Estimates, from a fitted model

Each compound, then its ML-estimated energy gap [eV]
P63cm Y0.93Dy0.07MnO3 is 1.4
Ni0.9Co0.1PSe3 is 1.2
SrTl2SiTe4 (I-42m, #121) is 1.1
GaLaBa2Te5 (Cmc21, #36) is 1.1
Cu1.93Zn0.98Si0.9888Ge0.0412Se4 is 2.1
Mg0.2Cd0.8In2Se4 is 1.7
Tl0.75K0.25TaS3 is 1.1
Ag8GeS5.3O0.7 is 1.2
Ba4Ti0.95Hf0.05As4 is 0.80
Rb2TiLi0.8Cu1.2S4 is 2.2
Zn2Cs3SbO6 is 3.8
Sr0.4Ba0.6Cd2As2 is 0.62
LaCsSiS4 (Ama2, #40) is 4.0
LiCd0.06Zn0.94P is 2.0
AgScSn0.9Ge0.1S4 is 1.5
MnHoSbTe4 (R-3m, #166) is 0.43